# Predictions of a model fitted to DFT for materials that may not exist

With ML-r²SCAN, we obtain for Ba2LaCo5P5 [P-6m2] a width of the hyperbolic frequency range of 0.000 eV.
With ML-r²SCAN, we obtain for Sr3CaNi4P12 [Amm2] a width of the hyperbolic frequency range of 0.000 eV.
Calculations on Sc2Pt4AlSn [Amm2] with ML-r²SCAN yield a width of the hyperbolic frequency range of 0.000 eV.
With ML-r²SCAN, we obtain for EuNi12B6 [R-3m] a width of the hyperbolic frequency range of 0.000 eV.